Properties predicted by machine learning.

ML-HSE06 + SOC run on interface of ZnSe0.875S0.125 with ZnSe0.625S0.375, strained to In0.9375Ga0.0625P (001) (remark: this method failed a lab check) finished: CBM of ZnS0.375Se0.625 relative to ZnS0.125Se0.875 = 0.03 eV
ML-r2SCAN+rVV10 with HSE06 band edges run on magnesium orthogermanate (111)/cubic zinc sulfide (100) junction finished: VBM of Mg2GeO4 relative to ZnS = -1.96 eV
ML-DFT-r2SCAN run on Ca3P2 (P-3m1), (0001) surface finished: VBM depth below vacuum = 3.02 eV
ML-DFT-HSE06 run on SiC (P3m1), Cr on Si's site (remark: further charges may be stable) finished: charge-state transition level (+1/0) referenced to the VBM = 0.24 eV
ML-DFT-r2SCAN run on C7HClKNO4(010) surface (No. 14) finished: surface energy = 0.14 J/m2
ML-r2SCAN with hybrid band edges run on a-B0.9Hf0.1O1.13N0.28 in contact with gallium nitride (remark: a learned potential made the glass; this method failed a lab check) finished: electron barrier height = 3.93 eV
ML-DFT-HSE06 run on ordered In0.25Ga0.75P (No. 215), Bi-on-In substitution (remark: further charges may be stable) finished: charge-state transition level (0/-1) referenced to the VBM = 1.97 eV
ML-r2SCAN+rVV10 run on amorphous Hf84Ta16 oxide (remark: a learned potential made the glass) finished: E = 144 GPa
ML-r2SCAN+rVV10 run on Zn2HgSeS2 (No. 36) (remark: without LO-TO splitting) finished: top zone-centre optical mode = 313 cm-1
ML-DFT-r2SCAN run on Ac-Hg-Sn compound AcHg2Sn (No. 225) finished: predicted E_gap = 0.00 eV
ML-r2SCAN+rVV10 run on Na6K3H3Se2S4(010) surface (No. 5) finished: VBM depth below vacuum = 3.76 eV
ML-DFT-r2SCAN run on AgMgPdF6 (Cc) finished: E_f = -2.15 eV per atom
ML-r2SCAN+rVV10 run on I4/mmm NbGa3(112) on Fm-3m LiCl(100) (remark: this method failed a lab check) finished: ideal work of separation = 0.41 J/m2
ML-DFT-r2SCAN run on W2Re2Nb2MnHf (No. 25) finished: shear modulus = 107 GPa
ML-DFT-r2SCAN run on Y-W-Cr compound YW3Cr8 (No. 156) finished: compression modulus = 238 GPa
ML-DFT-r2SCAN run on Ag-Y-In compound AgYIn6 (No. 123), (112) surface plane finished: surface energy = 0.52 J/m2
ML-r2SCAN+rVV10 run on sodium(110) on zirconia(−111) (baddeleyite type) (remark: this method failed a lab check) finished: ideal work of separation = 0.67 J/m2
ML-DFT-r2SCAN run on PaAsO5(010) surface (No. 15) finished: VBM depth below vacuum = 7.75 eV
ML-r2SCAN and r2SCAN+rVV10 run on ordered Mg0.5Cd0.5SnP2 (No. 82) finished: static dielectric constant κ = 11.7
ML-r2SCAN+rVV10 run on I4/m Ga2Te5(121) on F-43m AlP(100) (remark: this method failed a lab check) finished: ideal work of separation = 1.11 J/m2
ML-DFT-r2SCAN run on SnPr2Si2S8(11-1) surface (No. 9), from the bulk band edges (remark: 4f levels left out) finished: VBM depth below vacuum = 5.90 eV
ML-DFT-HSE06 run on Sr6YAl(BO3)6 (R-3) finished: ε_inf = 2.93
ML-DFT-HSE06 run on Mg2ZnSeS2 (Cmc21), Al on Mg's site (remark: further charges may be stable) finished: charge-state transition level (+1/0) referenced to the VBM = 3.75 eV
ML-DFT-HSE06 run on amorphous Ge0.24Si0.14As0.2Se0.42 (remark: a learned potential made the glass) finished: predicted gap without tail states = 1.95 eV
ML-r2SCAN+rVV10 run on amorphous In0.57Al0.43O1.5 (remark: a learned potential made the glass) finished: mass density (ρ) = 5.45 g/cm3
ML-DFT-r2SCAN run on SrY4Co6Rh6C (C2) finished: shear modulus = 43.3 GPa
ML-DD-RSH-CAM with spin-orbit coupling run on AlAsF6 (No. 148) finished: predicted E_gap = 8.80 eV
ML-DFT-r2SCAN run on Mg-Cu-Sc compound Mg2Cu3Sc (No. 194) finished: intrinsic resistivity at 300 K = 16.4 micro-ohm cm
ML-r2SCAN+U run on KNiAsO4 (R-3) finished: E_f = -1.68 eV per atom
ML-DFT-r2SCAN run on Mn2LaB2C (No. 139) finished: shear modulus = 93 GPa
ML-r2SCAN+rVV10 run on film of Ti2AlC(0001) on silicon(100) (remark: this method failed a lab check) finished: ideal work of separation = 3.84 J/m2
ML-DFT-HSE06 run on Zn2Sr4CO8 (No. 99), C on the Zn site (remark: further charges may be stable) finished: charge-state transition level (0/-1) referenced to the VBM = 3.00 eV